Output of a DFT surrogate for known or invented materials (not calculations):

[ML-DFT-HSE06] tetragonal Sc5P4N in I4, no. 79: predicted energy band gap = 0.00 eV
[ML-DFT-HSE06] rhombohedral KNF6 in R-3m, no. 166: predicted energy band gap = 4.49 eV
[ML-DFT-HSE06] cubic Fe4BaN12 in Im-3, no. 204: predicted energy band gap = 0.00 eV
[ML-DFT-HSE06] triclinic N16H19AuO3W in P-1, no. 2: predicted energy band gap = 3.60 eV
[ML-DFT-HSE06] orthorhombic MnYCsS3 in Cmcm, no. 63: predicted energy band gap = 3.20 eV
[ML-DD-RSH-CAM with spin-orbit coupling] AgInTeS4 in Imma: predicted energy band gap = 1.23 eV
[ML-DFT-HSE06] tetragonal SnIn6Ba in P4/mmm, no. 123: predicted energy band gap = 0.00 eV
[ML-DFT-HSE06] cubic Pd3NiO4 in Pm-3n, no. 223: predicted energy band gap = 0.00 eV
[ML-DFT-HSE06] orthorhombic CrCoF5 in Immm, no. 71: predicted energy band gap = 4.60 eV
[ML-DFT-HSE06] orthorhombic SnMnLi2Se4 in Pmn21, no. 31: predicted energy band gap = 2.42 eV
[ML-G0W0 with spin-orbit coupling] In3Al3SiS8 in P-1: predicted energy band gap = 2.34 eV
[ML-DD-RSH-CAM with spin-orbit coupling] LuTaO4 in P-1: predicted energy band gap = 6.79 eV